Estimates, from a fitted model

# ML-estimated refractive index n; ML-estimated bulk modulus [gigapascals]; ML-estimated atomic volume [Å³]
NaSc0.86Sb1.14O4, 1.90, 90, 12.74
Sr2ZnBr2O2, 1.90, 50, 20.1
Nb0.18Ta0.82BO4, 2.19, 270, 8.98
NaCuCl3, 1.70, 18, 22.3
K2MgSbF7, 1.45, 38, 15.72
KSeBr4, 2.07, 12, 32.7
Cs2Zn2O3, 1.84, 50, 19.53
Na3HoV2O8, 1.80, 65, 13.91